# Estimates from a network trained on simulations

ML-HSE06 on a learned potential's paths run on TlPb4Sb3O13 in Ima2, Tl migration by the vacancy mechanism, charge: 2, path: the easiest finished: diffusion barrier = 2.4 eV
ML-r2SCAN with hybrid band edges run on 1L-WS2 channel with an amorphous Be0.8Ta0.2O1.11N0.12 dielectric (remark: a learned potential made the glass; this method failed a lab check) finished: conduction band discontinuity (barrier for electrons) = 2.0 eV
ML-DFT-r2SCAN run on Cs2ZnP2S6 in P21/c, no. 14 finished: high-frequency dielectric constant ε∞ (r2SCAN) = 3.8
ML-DFT-r2SCAN run on YSc3InSn3 in P-43n finished: rigidity modulus = 32 GPa
ML-r2SCAN+rVV10 with HSE06 band edges run on Fm-3m YN(100) on P-4m2 CdZnTe2(100) [zincblende (110)] finished: valence band offset Ev(film) − Ev(substrate) = -0.2 eV
ML-DFT-r2SCAN run on Rb4NaCuO3 in Immm, (031) surface finished: ionization energy = 1.5 eV
ML-DFT-r2SCAN run on Fe6AlSn in I-42m finished: bulk resistivity at room temperature = 21 μΩ-cm
an ML model of a dielectric-dependent hybrid+SOC run on PbTiO3/BaSnO3 on LaAlO3(001) (remark: this method failed a lab check) finished: valence band offset Ev(first layer) − Ev(second layer) = 1.9 eV
ML-r2SCAN+rVV10 run on Cu3Au(111) coating on Ta2C(01−11) (remark: this method failed a lab check) finished: work of separation = 3.2 J/m²
ML-DFT-r2SCAN run on (01-11) RhPd2In6 surface in P-3m1, no. 164 finished: specific surface energy = 0.9 J/m²
ML-DFT-HSE06 run on Pb2ZrTiO6 in R3m, no. 160, vanadium-on-Zr substitution (remark: further charges may be stable) finished: (0/-) CTL above the VBM = 2.2 eV
ML-r2SCAN+rVV10 run on SmPt2P2 in P4/nmm, no. 129 finished: bulk elastic modulus = 166 GPa